Estimates for ideal, clean interfaces

When Fm-3m HoTe (100)/Pm-3m VIr3 (100) is calculated with ML-predicted r2SCAN+rVV10, the work of separation is 3 J m-2.
We ran ML-predicted r2SCAN+rVV10 on I4/mmm TaNi2 (110)/Pm-3m TiIr3 (100) and found that its work of separation is 5.59 J m-2.
We ran ML-predicted r2SCAN+rVV10 on Pnma PtSi(011) on Pnma PdSi(011) and found that its work of separation is 2.92 J m-2.
When a CoAl (110)/Ti-terminated Ti5Si3 (10−11) stack is calculated with ML-predicted r2SCAN+rVV10 (remark: this method has passed no lab check, and failed one on pairs that react), the work of separation is 3.53 J m-2.
When I-42d AgGaTe2 (103)/P6_3/mmc WS2 (0001) is calculated with ML-predicted r2SCAN+rVV10, the work of separation is 0.21 J m-2.
When a Sr (001)/baddeleyite-type HfO2 (001) stack is calculated with ML-predicted r2SCAN+rVV10 (remark: this method failed a lab check: a work of adhesion's change between two substrates), the work of separation is 1.44 J m-2.
When P2_12_12_1 BaSiO3 (001)/Fm-3m SnTe (100) is calculated with ML-predicted r2SCAN+rVV10, the work of separation is 0.49 J m-2.
We ran ML-predicted r2SCAN+rVV10 on P4_2/mnm RuO2 (100)/Pm-3m YbIn (100) and found that its work of separation is 3.34 J m-2.
We ran ML-predicted r2SCAN+rVV10 on P6_3/mcm Zr5Si3 (0001)/P6_3/mmc WS2 (0001) (remark: this method failed a lab check: work of separation) and found that its work of separation is 1.25 J m-2.
When Fm-3m PbSe (111)/F-43m ZnS (111)A is calculated with ML-predicted r2SCAN+rVV10, the work of separation is 0.46 J m-2.
When Pm-3m HfRu (110)/I4/m Ti5Se4 (110) is calculated with ML-predicted r2SCAN+rVV10, the work of separation is 2.04 J m-2.
When P2_1/m Nb2Se3 (10-1)/P4_132 Ta3Al2C (110) is calculated with ML-predicted r2SCAN+rVV10, the work of separation is 1.9 J m-2.
When P6/mmm ZrB2 (10-11)/Pnma LaFeO3 (100) is calculated with ML-predicted r2SCAN+rVV10 (remark: this method failed a lab check: work of separation), the work of separation is 2.32 J m-2.
When I4/mmm OsAl2(001) on P-4m2 InGaSb2(100) [zincblende (110)] is calculated with ML-predicted r2SCAN+rVV10, the work of separation is 1.35 J m-2.
When F-43m TiCoSb (100)/Cmcm Sr3Sn2O7 (100) is calculated with ML-predicted r2SCAN+rVV10, the work of separation is 1.4 J m-2.
We ran ML-predicted r2SCAN+rVV10 on Fm-3m Pb (111)/Fm-3m KCl (110) (remark: this method failed a lab check: work of separation) and found that its work of separation is 0.27 J m-2.
We ran ML-predicted r2SCAN+rVV10 on Fm-3m Cu(110) on I4/mcm Ba3SiO5(001) (remark: this method failed a lab check: work of separation) and found that its work of separation is 1.14 J m-2.
When Sr(001) on Pt-ended PtCoO2(0001) (delafossite structure) is calculated with ML-predicted r2SCAN+rVV10 (remark: this method has passed no lab check, and failed one on pairs that react), the work of separation is 3.33 J m-2.
We ran ML-predicted r2SCAN+rVV10 on Cmcm ScSi (010)/Pnma IrSi (010) and found that its work of separation is 2.89 J m-2.
When Fm-3m ZrO2(110) on Pbca HfO2(010) is calculated with ML-predicted r2SCAN+rVV10, the work of separation is 2.11 J m-2.
When P-3m1 Ni2In3 (01-11)/R-3c Ni3C (10-14) is calculated with ML-predicted r2SCAN+rVV10, the work of separation is 3.39 J m-2.
We ran ML-predicted r2SCAN+rVV10 on Pm-3m NbO (100)/Pnma BiCuS2 (001) (remark: this method failed a lab check: work of separation) and found that its work of separation is 2.28 J m-2.
When P6_3/mmc Cd (0001)/P6_3/mmc Tc (0001) is calculated with ML-predicted r2SCAN+rVV10, the work of separation is 2.4 J m-2.
When P6/mmm ThNi2(10-11) on P4/nmm CuMnAs(001) is calculated with ML-predicted r2SCAN+rVV10, the work of separation is 3.17 J m-2.